Rough figures, taken from calculations and perturbed at random.

With approximate DFT-r2SCAN, the upper-bound migration barrier for 3D percolation for F$_{\mathrm{i}}$ migration in ordered ferroelectric hafnium zirconate (Pc, -1 charge state) is about 2.7 eV.
Note on SrMg$_{2}$Bi$_{2}$(10$\bar{1}$1) [P$\bar{3}$m1] on SiGe(110) [F$\bar{4}$3m]: valence band offset E$_{v}$(SrMg$_{2}$Bi$_{2}$) − E$_{v}$(SiGe) with approximate r²SCAN+rVV10 with HSE06 band edges is 0.2 eV.
For Sn migration by the vacancy mechanism in Ga2O3 (C2/m, β-phase, on Ga's site, paired with a vacancy of Ga, charge -2) (remark: r2SCAN's barrier changed by -0.33 eV from the smaller supercell to the larger, so it may not be converged in the cell's size), we find the approximate DFT-HSE06 highest transition-state energy among solute hops to be 3.01 eV.
Evaluating the bulk-to-interface segregation energy ΔE$_{seg}$ (AlN bulk reference) for F as an interstitial at the interface of AlN on GaN(0001) (2.85×10¹⁴ per cm²) with approximate DFT-HSE06 gives 0.32 eV.
[approximate DFT-HSE06] The 3D migration barrier for vacancy-assisted diffusion of substitutional In on Zn sites in zinc-blende ZnTe (F$\bar{4}$3m, -1 charge state) is about 1.4 eV.
In approximate DFT-HSE06, the migration barrier within the (0 0 1) plane associated with Ar migration by the interstitial mechanism in BN (P63/mmc, hexagonal, charge 0) is about 0.35 eV.
If approximate DFT-r2SCAN is used for a pair made of substitutional Ba on the Hf site and interstitial F in baddeleyite-type hafnium(IV) oxide (remark: Ba_Hf–F_i can rearrange into a lower defect), the resulting E(0/−) - E$_{VBM}$ is about 0.44 eV.
